Formula	Symmetry	System	Method	Remark	Result
Mg2ReSn4F	R-3m	(0001) surface	ML-r2SCAN meta-GGA	-	surface energy σ 0.4 J/m2
Mo (110)–ML MoS₂ interface	-	-	ML-r2SCAN+rVV10	-	work per unit area to rigidly separate the interface 1.9 J/m2
ThMo6Se3S5	R3	neutral Se vacancy, Se-rich	ML-r2SCAN+rVV10	-	defect formation enthalpy ΔHf 3.7 eV
crystalline Al₃Pd/a-Al₂O₃ gate stack	-	-	ML-r2SCAN meta-GGA	a learned potential made the glass	unrelaxed Wad 1.7 J/m2
ScSe (100) (Fm-3m) on top of BiAlO₃ (11-20) (R3c)	-	-	ML-r2SCAN+rVV10	this method failed a lab check	ideal work of separation 2.1 J/m2
Y3Al3ScS8	R-3m	-	ML-r2SCAN+rVV10	-	ωp 2.8 eV
monoclinic H₃₇PbC₂₁BrO₈	P2₁	-	ML-r2SCAN+rVV10	-	effective hole mass 8 mₑ
orthorhombic Y-Fe-Al compound YFe₂Al₃	Cmcm	neutral V_Y, μ_Y at the Y-rich limit	ML-r2SCAN meta-GGA	-	defect formation enthalpy ΔHf 3.4 eV
Se₀.₉₂Ga₀.₀₈ glass	-	-	ML-r2SCAN+D3	a learned potential made the glass	ΔE_form 0.0 eV per atom
Ba2Cr5Ge4	C2/m	-	ML-r2SCAN meta-GGA	-	ρ(300 K) 157 μΩ cm
ZnAuTlIn3	P4/mmm	-	ML-r2SCAN+rVV10	-	ΔHf -0.1 eV per atom
orthorhombic BaSc₂S₄ (barium scandium sulfide)	Pnma	neutral V_Sc, μ_Sc at the Sc-rich limit	ML-r2SCAN+rVV10	-	defect formation enthalpy ΔHf 8.7 eV